Estimates, from a fitted model

For each compound: ML-estimated volume per atom [Å³]; ML-estimated shear modulus [GPa]
LaH6Au3Rb6N6O3: 18.4, 11
CsPbBr1.55Cl1.45: 37, 8.0
PtLa4Se7: 25, 31
ZrLu2S5: 19.8, 46
Os11MoTb: 15.2, 150
SrCoF5: 13.8, 26
BiBaSbSe4: 30, 17
Ag10Sn2HgSe10: 24, 11